Properties predicted by machine learning for materials that may not exist (not first-principles results)

At the ML-DFT (r2SCAN) level, LiNi4AuO6 (Cmcm) shows a cohesive energy with spin-orbit coupling of 4.44 eV/atom.
According to ML-DFT (r2SCAN), Ta3Ti3Al2In4Bi4 (P2) has an interband ε2 (5 eV) of 11.8.